Estimates, from a fitted model

For each compound: ML-estimated melting point [K]; ML-estimated modulus of compression [gigapascals]; ML-estimated average volume per atom [Å³/atom]
GdS0.9494I0.0606O0.015 = 2500 96 22.1
MgO8Sn2V2 = 1800 156 11.36
MgNi13 = 1600 175 11.29
Br3CaRb = 970 17.7 35.0
Hf2B = 2400 158 15.99
Fe7B3 = 1700 217 9.48
Au2Ga3 = 690 96 18.19
NNaSeZr = 1700 77 17.63
BaBr10Ge2 = 530 13.5 34.1
IrKLa3O8 = 1800 106 14.79
Nd4Zr3O12 = 2600 161 13.88
CuGa0.9Al0.1S2 = 1400 93 18.72
Co2.97Er0.03O4 = 1900 218 9.37
As3Hg6I6Rh = 620 25.4 31.3
CdLa2MoO12S2 = 1300 77 13.72
Br5NiRh = 720 21.4 25.4